Output of a DFT surrogate for real and hypothetical materials:

ML-HSE06 + SOC predicts that the AlP0.5As0.5–Ga0.6875Al0.3125P heterointerface, pseudomorphic on GaAs(001) (remark: this method failed a lab check) has a valence band step from Al0.3125Ga0.6875P to AlAs0.5P0.5 of -0.26 eV. ML-r²SCAN predicts that Cr at infinite dilution in Mo (#229) has a solution energy relative to the elemental solute of 0.20 eV. ML-r²SCAN predicts that Ni6Ge2Sb (#25) has a predicted Eg of 0.00 eV. ML-r2SCAN+rVV10 gives La3RhB4 (Immm) an E_f of -0.48 eV atom⁻¹. ML-r2SCAN+rVV10 gives Fm-3m Li3Sb(110) on I4/mmm Sr4As2O(001), fit 2 (remark: this method failed a lab check) a work of separation of 0.70 J m-2. ML-r²SCAN gives the (001) Rh6CZnB4 surface (#8) an E_ads of CH3 (r2SCAN) of 0.18 eV. ML-r²SCAN gives the barium yttrium gallium oxide Ba6Y2Ga4O15 (#9) an E_f of -2.89 eV atom⁻¹. ML-r²SCAN gives the molybdenum aluminum silicide Mo3AlSi5 (#5) an E_f of -0.44 eV atom⁻¹. ML-r2SCAN+U predicts that the manganese terbium oxide Mn5Tb3O16 (#8) has a compression modulus of 155 GPa. ML-r²SCAN predicts that Si5As10Rh6 (#164) has a predicted Eg of 0.00 eV. ML-r²SCAN predicts that the (102) face of YFe2 intermetallic (#62) has a DFT-r2SCAN adsorption energy of atomic oxygen of -2.99 eV. ML-r2SCAN+rVV10 gives amorphous Bi0.55Zr0.45O1.725 (remark: a learned potential made the glass) an elastic modulus of 72 GPa. ML-r²SCAN gives Ce3Ga2Ni5Mo3 intermetallic (#57) a ħω_p of 1.64 eV. ML-r2SCAN+rVV10 with HSE06 band edges gives an Ag (001)/LiCl (110) stack a Schottky barrier height for electrons of 3.73 eV. ML-r²SCAN predicts that the potassium nickel cobalt selenide KNiCoSe2 (#119) has a shear modulus G of 22.7 GPa. ML-r²SCAN gives neutral V(Ge) in titanium nickel germanide TiNi5Ge (#123) (Ge-rich) a ΔEf of 2.80 eV. ML-r²SCAN gives Sr4Ir3Sn intermetallic (#25) an E_f of -0.34 eV atom⁻¹. ML-r²SCAN predicts that CsPS3 (P21/c) has an effective mass of holes of 3.9 m_0. ML-r²SCAN predicts that Sr2YAsO6 (Fm-3m) has a predicted Eg of 4.70 eV. ML-r²SCAN predicts that Cd7Ba24GeO32 (#160) has a compression modulus of 69 GPa. ML-r2SCAN with HSE06 band edges predicts that P on O's site in Li4UO5 (I4/m) (in the growth that favours it most) (remark: further charges may be stable) has a ΔHf (EF = E_VBM + Eg/2) of 4.75 eV. ML-r²SCAN predicts that BaScTi2 intermetallic (#187) has an E_f of 0.21 eV atom⁻¹. ML-r²SCAN predicts that the (001) surface of Ag2HgHfSeS3 (Cm) has a surface energy per unit area of 0.27 J m-2. an ML model of the study of adsorption in HSE06 (starting from r2SCAN's structures) gives the (201) surface of Sr3CaSn16 (Imm2) a CO adsorption energy (HSE06) of -0.40 eV.